These calculated values have been blurred a little, so none is exact

## bulk 2H-MoS2, Nb on Mo's site next to interstitial H
approximate HSE06 results
binding energy when E_F lies at the valence band's top: 0.76 eV

## beta-Ga2O3 [C2/m], Ca on Ga's site next to a vacancy of Ga
approximate HSE06 results
remark: Ca_Ga–v_Ga(-3) may not be converged; Ca_Ga–v_Ga can rearrange into a lower defect; the host may rearrange around v_Ga(-2); v_Ga can rearrange into a lower defect
fixed-charge binding energy for Ca_Ga(-1) + v_Ga(-2) → Ca_Ga–v_Ga(-3): 0.2 eV

## monoclinic ZrO2, complex of a Ga atom occupying a Zr site and Ge on the Zr site
approximate HSE06 results
neutral binding energy: 0.47 eV

## wurtzite GaN, one F atom in an interstitial position and a single C atom replacing N side by side
approximate HSE06 results
remark: C_N–F_i can rearrange into a lower defect; F_i can rearrange into a lower defect
binding energy (positive if they attract) (C_N(-1) + F_i(-1) → C_N–F_i(-2)): -0.28 eV

## 2H-WS2 [P63/mmc], Mo atom occupying a W site paired with a missing S atom
approximate HSE06 results
neutral-state association energy: -0.41 eV

## 4H-SiC, O occupying one C site as a nearest neighbour of one Sc atom in place of a host Si atom
approximate HSE06 results
reaction energy gain for O_C(+2) + Sc_Si(-1) → O_C–Sc_Si(+1): 2.61 eV

## monoclinic HfO2 [P21/c], Si in place of one Hf atom beside C in place of one O atom
approximate HSE06 results
remark: C_O–Si_Hf(+6) has rearranged away from the named sites; C_O–Si_Hf(+6) may not be converged; the host may rearrange around C_O(+6); C_O(+6) may not be converged
binding energy when E_F lies at the host's own trapped hole's level: 1.9 eV

## Hf0.5Zr0.5O2 in hafnia's polar orthorhombic form, with Hf and Zr in alternate (001) planes, nearest-neighbor pair of a V_Zr vacancy and a W_Hf substitution
approximate HSE06 results
remark: some electrons of W_Hf–v_Zr(-7) may be the host's own; W_Hf–v_Zr(-7) may not be converged; some electrons of W_Hf(-3) may be the host's own; v_Zr can rearrange into a lower defect; a level of W_Hf–v_Zr may be missing
energy gain upon W_Hf(-3) + v_Zr(-4) → W_Hf–v_Zr(-7): -1.13 eV

## α-Al2O3, vacancy on the Al sublattice and Ge occupying one Al site side by side
approximate HSE06 results
remark: Ge_Al–v_Al can rearrange into a lower defect; v_Al can rearrange into a lower defect
complex binding energy for total charge -2: 1.89 eV

## bulk hexagonal BN, Be_B-V_N pair
approximate HSE06 results
binding energy (positive if they attract) (between neutral defects): 5.23 eV

## zinc-blende GaP, Cd_Ga substitutional defect directly beside a vacant Ga site
approximate HSE06 results
remark: Cd_Ga–v_Ga can rearrange into a lower defect; v_Ga can rearrange into a lower defect
energy released by the reaction Cd_Ga(-1) + v_Ga(-3) → Cd_Ga–v_Ga(-4): -0.71 eV

## zinc-blende InP, complex of Si in place of one In atom and a vacancy on the In site
approximate HSE06 results
remark: Si_In–v_In can rearrange into a lower defect; v_In can rearrange into a lower defect
pair binding energy at total charge -1: 1.23 eV

## alpha-quartz SiO2, As_Si substitutional defect with C on the O sublattice as its nearest neighbour
approximate HSE06 results
remark: As_Si–C_O(-3) has rearranged away from the named sites; the host may rearrange around As_Si–C_O(-3); As_Si–C_O(-3) may not be converged; As_Si–C_O can rearrange into a lower defect
energy released by the reaction As_Si(-1) + C_O(-2) → As_Si–C_O(-3): -0.59 eV

## wurtzite AlN, nearest-neighbour configuration of an interstitial H atom and Be on the Al sublattice
approximate HSE06 results
binding energy in the neutral charge state: 4.88 eV

## hexagonal La2O3, F on O's site next to a vacancy of La
approximate HSE06 results
remark: the host may rearrange around F_O–v_La(0); F_O–v_La can rearrange into a lower defect; the host may rearrange around v_La(-1)
binding energy (positive if they attract) (F_O(+1) + v_La(-1) → F_O–v_La(0)): 0.33 eV

## silicon, As_Si-Zn_Si pair
approximate HSE06 results
binding energy in the neutral charge state: 1.27 eV

## HfSiO4 [I41/amd], single Si atom replacing Hf with Ti occupying one Hf site as its nearest neighbour
approximate HSE06 results
remark: Si_Hf–Ti_Hf(-4) may not be converged
binding energy (positive if they attract) (Si_Hf(-2) + Ti_Hf(-2) → Si_Hf–Ti_Hf(-4)): -0.59 eV

## SiGe, ordered as zinc blende (the real alloy is random), V_Si-O_i complex
approximate HSE06 results
remark: v_Si–O_i(0) can rearrange into a lower defect
neutral complex dissociation energy: 1 eV

## bixbyite In2O3, substitutional N on the O sublattice next to Ti in place of one In atom
approximate HSE06 results
remark: N_O–Ti_In(+5) may not be converged; N_O(+5) may not be converged
complex binding energy with E_F at the host's own trapped hole's level: -1.05 eV

## rutile GeO2 [P42/mnm], Sb_Ge substitution beside As on the Ge site
approximate HSE06 results
binding energy of the neutral pair: 0.94 eV

## sinoite (Si2N2O), nearest-neighbour configuration of one H atom in an interstitial position and a vacant N site
approximate HSE06 results
remark: v_N–H_i can rearrange into a lower defect; v_N can rearrange into a lower defect
charge-conserving binding energy for v_N(-1) + H_i(-1) → v_N–H_i(-2): 0.02 eV